formula, theory, remark, result
"AgTaO3/CaTiO3 heterojunction, (001) orientation, at the in-plane lattice constant of BiAl0.25Sc0.75O3", an ML model of a dielectric-dependent hybrid+SOC, this method failed a lab check, VBO (AgTaO3 relative to CaTiO3) 0.57 eV
"β-(AlxGa1−x)2O3 (x = 0.375)/β-AlxIn1−xGaO3 (x = 0.75) heterojunction, (010) orientation, at the in-plane lattice constant of β-Al0.5In0.25Ga1.25O3", an ML model of a dielectric-dependent hybrid+SOC, this method failed a lab check, VBO (β-Al0.75Ga1.25O3 relative to β-Al0.75In0.25GaO3) 0.01 eV
KTaO3/LaSc0.5Y0.5O3 on BaZr0.25Ti0.75O3(001), an ML model of a dielectric-dependent hybrid+SOC, this method failed a lab check, VBO (KTaO3 relative to LaSc0.5Y0.5O3) 0.04 eV
"PbHfxTi1−xO3 (x = 0.75)/PbZrxTi1−xO3 (x = 0.5) heterojunction, (001) orientation, at the in-plane lattice constant of NdScO3", an ML model of a dielectric-dependent hybrid+SOC, this method failed a lab check, VBO (PbHf0.75Ti0.25O3 relative to PbZr0.5Ti0.5O3) -0.02 eV
"BiAlxSc1−xO3 (x = 0.75)/SrSnO3 heterojunction, (001) orientation, at the in-plane lattice constant of KTa0.25Nb0.75O3", an ML model of a dielectric-dependent hybrid+SOC, this method failed a lab check, VBO (BiAl0.75Sc0.25O3 relative to SrSnO3) 1.32 eV
"KNbO3/SrSnxTi1−xO3 (x = 0.25) heterojunction, (001) orientation, at the in-plane lattice constant of La0.5Bi0.5In0.5Y0.5O3", an ML model of a dielectric-dependent hybrid+SOC, this method failed a lab check, VBO (KNbO3 relative to SrSn0.25Ti0.75O3) 0.16 eV
"β-(AlxGa1−x)2O3 (x = 0.625)/β-(AlxIn1−x)2O3 (x = 0.75) heterojunction, (001) orientation, at the in-plane lattice constant of β-Al1.25Ga0.75O3", an ML model of a dielectric-dependent hybrid+SOC, this method failed a lab check, VBO (β-Al1.25Ga0.75O3 relative to β-Al1.5In0.5O3) -0.07 eV
"β-(AlxGa1−x)2O3 (x = 0.625)/β-Al0.25In0.25Ga1.5O3 heterojunction, (−201) orientation, at the in-plane lattice constant of β-AlIn0.25Ga0.75O3", an ML model of a dielectric-dependent hybrid+SOC, this method failed a lab check, VBO (β-Al1.25Ga0.75O3 relative to β-Al0.25In0.25Ga1.5O3) -0.42 eV